Values estimated by a neural network for possibly hypothetical materials

Sr$_{3}$Te$_{4}$O$_{11}$ (space group #2) was studied in ML-hybrid DFT (HSE06), where its high-frequency dielectric constant equals 3.42. Within ML-DFT (r2SCAN), a neutral boron-site vacancy in ZnSn(BO$_{3}$)$_{2}$ (space group #148) (B-rich) is found to have a defect formation energy of 10.05 eV.